Task: estimate the ML-r2SCAN result for a Ni₂Bi₃(101̄4) slab [R3̄c, rhombohedral].
Answer: r²SCAN adsorption energy of S -0.59 eV

Task: estimate the ML-r2SCAN result for the hafnium oxide/largely disordered SrPb interface, interfacial oxygen 4.5 nm⁻² (remark: a learned potential made the glass).
Answer: unrelaxed work of separation 3.02 J m-2

Q: What does ML-r2SCAN with HSE06 band edges give for an oxygen monovacancy in Sr₄CuO₅ [I4̄, tetragonal] (Δμ at the growth limit of lowest defect ΔHf) (remark: further charges may be stable)?
A: The midgap formation energy is 1.25 eV.

Task: estimate the ML model of a dielectric-dependent hybrid+SOC result for the junction between β-Ga₀.₅Al₁.₅O₃ and β-AlGaO₃, strained to β-Sc₂O₃ (001) (remark: this method failed a lab check).
Answer: conduction band offset ΔEc (positive if lower in β-Al₁.₅Ga₀.₅O₃) -0.34 eV

Q: What does ML-r2SCAN give for YRh₆Sb [P4/mmm, tetragonal]?
A: The predicted VBM–CBM gap is 0.00 eV.

Q: What does an ML model of a dielectric-dependent hybrid+SOC give for β-Al1.25Ga0.75O3/β-Al0.75In0.25GaO3 on β-Al0.75In0.5Ga0.75O3(001) (remark: this method failed a lab check)?
A: The valence band offset ΔEv (positive if lower in β-Al₀.₇₅In₀.₂₅GaO₃) is -0.13 eV.

Task: estimate the ML-HSE06 result for Na₃Y₃Sc₄Te₆Se₆ [R3̄m, rhombohedral].
Answer: predicted VBM–CBM gap 1.46 eV

Q: What does ML-r2SCAN give for a neutral O vacancy in OCrB3 [P21/m] (O-rich)?
A: The ΔEf is 4.64 eV.

Task: estimate the ML-r2SCAN+rVV10 result for single-layer WSSe (Se side down) contacted by titanium disulfide.
Answer: unrelaxed work of separation W_sep 0.30 J m-2

Q: What does ML-r2SCAN+rVV10 give for amorphous Ge34As22S44 (remark: a learned potential made the glass)?
A: The ΔE_form is -0.13 eV atom⁻¹.

Task: estimate the ML-r2SCAN+rVV10 result for Li₂Ge₅Pb₃S₁₄ [P1̄, triclinic].
Answer: average linear thermal expansivity at T = 300 K 17.7 10⁻⁶/K

Q: What does ML-HSE06 give for a Ru(CO)₆(BF₄)₂(310) slab [I4/m, tetragonal] (from the bulk band edges)?
A: The ionization energy is 9.03 eV.

Q: What does ML-r2SCAN+rVV10 give for aluminum (111)/molybdenum diboride (101̄4) (remark: this method failed a lab check)?
A: The work of separation W_sep is 2.76 J m-2.

Task: estimate the ML-r2SCAN result for the (100) surface of CuMgP2O7 [C2] (from the bulk band edges).
Answer: ionization energy 7.58 eV

Task: estimate the ML-r2SCAN result for Ti2Sn3O10 [Cmmm].
Answer: CBM effective mass 1.62 m₀

Task: estimate the ML-r2SCAN result for Tl₂Sr₃Si₃O₁₀ [C2/c, monoclinic] (T/K = 300).
Answer: monoisotopic lattice thermal conductivity 1.01 W m⁻¹ K⁻¹

Task: estimate the ML model of the study of a defect (r2SCAN, against HSE06's band edges) result for Ni on Cu's site in Cu2ZnSiSe2S2 [C2] (remark: further charges may be stable).
Answer: defect formation energy at mid-gap under the most favorable growth conditions 0.89 eV

Task: estimate the ML-r2SCAN result for Rb₂HgO₂ [I4/mmm, tetragonal] (remark: without LO-TO splitting).
Answer: highest-frequency Γ mode without LO–TO splitting 621 cm⁻¹

Q: What does ML-r2SCAN+rVV10 with HSE06 band edges give for single-layer gallium selenide contacted by HfSiS (remark: this method failed a lab check)?
A: The electron barrier height is 1.40 eV.

Q: What does ML-r2SCAN give for the silica/Au₃Hf interface (remark: a learned potential made the glass; this method failed a lab check)?
A: The effective gate work function φm,eff is 4.32 eV.

Task: estimate the ML-r2SCAN result for largely disordered Ir3Zn on amorphous Al2O3 with 2 O/nm² between them (remark: a learned potential made the glass).
Answer: unrelaxed work of separation 1.66 J m-2

Q: What does ML-RPBE give for a C₃H₃N₃S₃(1̄11) slab [P1̄, triclinic]?
A: The energy of adsorption of OOH (GGA-RPBE) is 4.53 eV.

Task: estimate the ML-r2SCAN+rVV10 result for the monoclinic calcium titanium silicate (100)/orthorhombic zinc orthostannate (001) [spinel (100)] interface (remark: this method failed a lab check).
Answer: work of separation W_sep 1.34 J m-2

Q: What does ML-r2SCAN give for ordered Cd₀.₅Zn₀.₅As [P2₁/c, monoclinic]?
A: The Tr(κL)/3 of the isotopically pure material at 300 K (BTE, r2SCAN functional) is 1.59 W m⁻¹ K⁻¹.

Task: estimate the ML-r2SCAN result for Sm₈Ga₄B [Pm, monoclinic].
Answer: average linear thermal expansivity at T = 300 K 11.3 10⁻⁶/K

Task: estimate the ML-r2SCAN+rVV10 result for La₂O₃-SrO glass (43.9 mol% La₂O₃, balance SrO) (remark: a learned potential made the glass).
Answer: modulus of elasticity 62 GPa

Task: estimate the ML-r2SCAN result for a neutral oxygen monovacancy in BaSrTeO₅ [Pnma, orthorhombic] (O-rich regime).
Answer: ΔEf 2.60 eV

Q: What does ML-r2SCAN give for a bismuth tantalate(111̄) slab [P2/c, monoclinic] (from the bulk band edges)?
A: The ionization energy is 6.66 eV.

Task: estimate the ML-r2SCAN result for Ba₂SnF₆ [I4/mmm, tetragonal].
Answer: CBM effective mass 0.83 m₀

Task: estimate the ML model of a dielectric-dependent hybrid+SOC result for the junction between β-Ga₁.₂₅Al₀.₇₅O₃ and β-In₀.₂₅Al₀.₇₅GaO₃, strained to β-Ga₂O₃ (010) (remark: this method failed a lab check).
Answer: valence band offset ΔEv (positive if lower in β-Al₀.₇₅In₀.₂₅GaO₃) 0.00 eV

Task: estimate the ML model of a learned potential result for amorphous Ge87Ti13 oxide.
Answer: dens. 3.21 g/cm³

Q: What does ML-r2SCAN give for a dilute Sn solute in Cr [Im-3m]?
A: The solution enthalpy referenced to the pure solute element is 1.06 eV.